Output of a DFT surrogate for possibly hypothetical materials

With ML-r²SCAN, we obtain for Sr₇Mg₆In₂Pb₃N₃ (R3) an ε2 at 1 eV excluding the intraband (Drude) term of 12.